Surrogate-model predictions for materials that may not exist (not first-principles results):

bilayer GaSiTe was studied in ML-r²SCAN+rVV10 (remark: this method failed a lab check), where its work of separation W_sep equals 0.255 J/m².